Estimates, from a fitted model

For each compound: ML-estimated lattice constant a [Å]; ML-estimated θ_D [kelvins]; ML-estimated thermal conductivity [W/(m K)]
Ir0.25Te0.75Pd7 (Fm-3m) 8.20, 236, 21
NbMnCl6 (I4/mmm) 6.61, 189, 1.2
MgPd₂Pr (Fm-3m) 6.199, 205, 21
Ba0.9Sr0.1TbMg2O5.91 (Pm-3m) 5.562, 456, 3.2
Ge₄Pb₄Si (P6₃mc) 5.684, 185, 2.3
Zr2In9Ru5 (I4/mmm) 7.93, 288, 10
Eu3Tl2Ge2S8 (I-43d) 8.69, 204, 1.0
Be₁₃Lu (Fm-3c) 9.40, 880, 58